Values estimated by a neural network for possibly hypothetical materials.

Calculations on the (010) face of monoclinic CaSe$_2$Zn in Cm (from the bulk band edges) with ML-HSE06 hybrid DFT yield an ionization potential of 5.56 eV. With ML-HSE06 hybrid DFT, we obtain for the (100) face of cubic ORuSe in P2$_1$3 (from the bulk band edges) an ionization potential of 5.76 eV. With ML-HSE06 hybrid DFT, we obtain for the (001) face of tetragonal As$_4$HgIn$_2$Si in I-42m (from the bulk band edges) an ionization potential of 4.92 eV. With ML-r2SCAN+rVV10, we obtain for the (100) face of orthorhombic Ba$_2$InSe$_5$Tm in Cmc2$_1$ (from the bulk band edges) (remark: 4f levels left out) an ionization potential of 5.00 eV. Calculations on the (11-2) face of monoclinic CeK$_2$O$_3$ in C2/m (from the bulk band edges) with ML-HSE06 hybrid DFT yield an ionization potential of 4.96 eV. With ML-HSE06 hybrid DFT, we obtain for the (10-12) face of hexagonal Li$_6$O$_{35}$P$_8$Th$_6$ in P6$_3$/m (from the bulk band edges) an ionization potential of 8.06 eV. Calculations on the (10-13) surface of SrGeV2O8 in P-3m1 (from the bulk band edges) with ML-r2SCAN meta-GGA yield an ionization potential of 8.13 eV. With ML-r2SCAN+rVV10, we obtain for the (100) face of monoclinic RbS$_8$Sb$_5$ in Cm (from the bulk band edges) an ionization potential of 5.17 eV.